Task: estimate the ML-r²SCAN result for a neutral Cu monovacancy (V_Cu) in Na₂Li₄Cu₆O₉ in Pm (Cu-rich conditions).
Answer: energy of formation with atoms fixed at their unrelaxed positions 3.02 eV

Task: estimate the ML-r²SCAN result for Ba₃Sc₄O₉ in R32.
Answer: Debye temperature from the first moment of the phonon density of states 574 K